Values estimated by a neural network for materials that may not exist (not simulated directly).

ML-r²SCAN with HSE06's shift predicts that amorphous Al61Ti17P14W8 oxide (remark: a learned potential made the glass; this method failed a lab check) has an estimated Tauc optical gap of 4.30 eV. ML-r²SCAN on a learned potential's paths gives vacancy-mediated Se self-diffusion in monoclinic NiIn15Se16S8 (Cm) (ion charge: 2, path: the easiest) a diffusion barrier of 0.94 eV. ML-r2SCAN meta-GGA gives NaPb2BiO6 (R3) a hole effective mass of 2.30 m_0. an ML model of a dielectric-dependent hybrid + spin-orbit coupling predicts that the junction between β-Al0.5In0.25Ga1.25O3 and β-Al0.75Ga1.25O3 on a (−201) β-AlGaO3 substrate (remark: this method failed a lab check) has a conduction band discontinuity ΔEc (positive if higher in the second layer) of 0.39 eV.